Compound & Symmetry & Method & Birefringence \\
\hline
LiDyNiTeO6 & P21 & ML-HSE06 hybrid DFT & 0.05 \\
ordered OsGe$_{0.25}$Si$_{0.75}$ & P2$_1$ & ML-HSE06 hybrid DFT & 0.11 \\
BaSi$_2$S$_5$ & I-42m & ML-HSE06 hybrid DFT & 0.06 \\
CaZr(AsO$_4$)$_2$ & C2/m & ML-HSE06 hybrid DFT & 0.07 \\
SrSnO$_2$(CN$_2$) & Cm & ML-PBE0, of the electrons alone, at long wavelengths & 0.32 \\
ordered AgIn$_{0.5}$Al$_{0.5}$Te$_2$ & P222$_1$ & ML-r2SCAN, of the electrons alone, at long wavelengths & 0.03 \\
Mo$_3$W$_3$Se$_8$S$_4$ & Imm2 & ML-HSE06 hybrid DFT & 1.31 \\
cesium scandium fluoride (CsScF4) & P-62m, no. 189 & ML-r2SCAN and HSE06 & 0.02 \\